Estimates only: a machine-learned model predicted what each named method would give, and no value below is a calculation or measurement. Some random noise has been added.

The segregation energy obtained with estimated r2SCAN for the Hf5Ge3 (Mn5Si3 type)/Si(001) heterointerface hosting Fe at an interstitial site (remark: an idealized interface) is about -2.73 eV.
Using estimated r2SCAN, we find that the bulk-to-interface segregation energy for the N interstitial at the interface between Pt (fcc) and Si(001) (remark: an idealized interface) is about -1.8 eV.
The estimated r2SCAN value of the dopant segregation energy (positive if the dopant prefers the semiconductor interior to every interface site) for an interface between Cr3Si and SiGe(110) containing C on a host lattice site (remark: an idealized interface) is -1.2 eV.
Next is an interface between amorphous Al0.7Ca0.3O1.35 and SiGe3(001) containing C substituting for Si (remark: an idealized interface; a learned potential made the glass), where estimated r2SCAN puts the dopant segregation energy (best interface site relative to the semiconductor interior, negative if the interface is preferred) at about -1.3 eV.
For reference, the estimated r2SCAN dopant segregation energy (positive if the dopant prefers the semiconductor interior to every interface site) for an interstitial Zn atom at the buried interface of CoSi-covered SiGe(001) (remark: an idealized interface) is -2.26 eV.
We report the estimated r2SCAN dopant segregation energy for C at an interstitial site at the buried interface of K-covered SiGe(110) (remark: an idealized interface) as -2.09 eV.
[estimated r2SCAN] The solute segregation energy (energy with the dopant at its preferred interface site less that with it in the semiconductor) for the PtGe2/Ge(001) interface with an extra vanadium atom between lattice sites (remark: an idealized interface) is about -3.25 eV.
